Surrogate-model predictions for known or invented materials (not simulated directly):

When the gold (001)–aluminum nitride (11−20) interface is calculated with ML-r²SCAN+rVV10 (remark: this method failed a lab check), the work of separation is 1.54 J/m².